Machine-learning estimates for materials that may not exist (not simulated directly).

Calculations on Ta3BiAs3P3O24 (P21) with ML-r2SCAN yield an ion-clamped dielectric constant of 3.36. Calculations on Na3SnAs3 (No. 12) with ML-r²SCAN+rVV10 yield an effective mass of a hole (m*_h) of 0.64 m0. With ML-HSE06 with spin–orbit coupling, we obtain for In0.375Ga0.625As0.0625Sb0.9375/Hg0.6875Mg0.3125Se, coherently strained to (001)-oriented Al0.5Ga0.5Sb (remark: this method failed a lab check) an E_v(first layer) - E_v(second layer) of 1.10 eV. With ML-r2SCAN, we obtain for amorphous Ga64Mg36 oxynitride with 33% N (remark: a learned potential made the glass) an energy of formation of -1.84 eV atom⁻¹. With ML-r²SCAN+rVV10, we obtain for a Ba3Ge2(111) slab (No. 127) a work function Φ of 2.31 eV. With ML-r²SCAN+rVV10, we obtain for C16H13LiFN3O2Te (P-1) an effective mass of a hole (m*_h) of 7.6 m0. With ML-HSE06, on the structure from r²SCAN+rVV10, we obtain for LuY15Mo16O48 (Cm) an electronic contribution to the relative permittivity at the HSE06 level of 5.15. Calculations on Y-Al-Si-O-N glass (cation ratio Y:Al:Si = 58:26:16, N/(N+O) = 0.2) with an ML model of a learned potential yield a density ρ of 4.35 g/cc. With ML-r²SCAN+rVV10, we obtain for Ge–Si–Se glass (59 at.% Ge, 22 at.% Si and 19 at.% Se) (remark: a learned potential made the glass) a Young's modulus of 74 GPa. Calculations on hafnium gallium oxide glass (Ga/(Hf+Ga) = 0.04) with ML-r²SCAN with HSE06's shift (remark: a learned potential made the glass; this method failed a lab check) yield a predicted optical gap E_opt from Tauc extrapolation of 5.43 eV. With ML-r²SCAN+rVV10, we obtain for NaBiTe2 (No. 166) a bulk modulus B of 32.4 GPa. Calculations on antisite Se on the Si sublattice in Zn3Al6SiP4Se8 (No. 82) with ML-r²SCAN with HSE06 band edges (remark: further charges may be stable) yield a (0/+1) donor level above the valence band of 0.96 eV. Calculations on TiMn6Ag6 (No. 174) with ML-r2SCAN yield an enthalpy of formation of 0.03 eV atom⁻¹. With ML-r2SCAN, we obtain for Ho3Zr13C14 (No. 155) a bulk modulus B of 188 GPa. With ML-r²SCAN with HSE06 band edges, we obtain for Ga substituting for Si in thallium hexafluorosilicate (Tl2SiF6) (No. 186) (in the growth that favours it most) (remark: further charges may be stable) a formation energy with the Fermi level at midgap of -0.54 eV. Calculations on Pt2Te2Se (No. 166) with ML-r2SCAN yield an enthalpy of formation of -0.38 eV atom⁻¹. Calculations on a S monovacancy in NiZn2GaS4 (No. 121) with ML-r²SCAN with HSE06 band edges (remark: further charges may be stable) yield a (-1/0) acceptor level above the valence band of 1.53 eV. With ML-r²SCAN+rVV10 with HSE06 band edges, we obtain for Sb(0001) in contact with LiYF4(101) an n-type Schottky barrier of 4.47 eV. With ML-r2SCAN, we obtain for In7Ge3 (No. 10) an enthalpy of formation of 0.07 eV atom⁻¹. Calculations on YFe3Ir3 (No. 15) with ML-r2SCAN yield a plasma frequency of 2.61 eV. With ML-RPBE, we obtain for an AgPuO4(100) slab (No. 65) a ΔE_Cl (RPBE) of 0.91 eV. With ML-r²SCAN+rVV10, we obtain for BaGeP (Pbcn) a plasma frequency of 2.75 eV. Calculations on zinc silicon germanium oxide glass (Si/(Zn+Si+Ge) = 0.13, Ge/(Zn+Si+Ge) = 0.11) with ML-r2SCAN (remark: a learned potential made the glass) yield a static dielectric constant of 10.8. Calculations on Al3AsTe2Se (No. 8) with ML-r²SCAN and r²SCAN+rVV10 yield a low-frequency dielectric constant of 9.6.